Values estimated by a neural network for known or invented materials (not calculations)

With ML-r²SCAN, we obtain for Sr3Al2SnTi (Imm2) a hydrostatic bulk modulus of 38 GPa.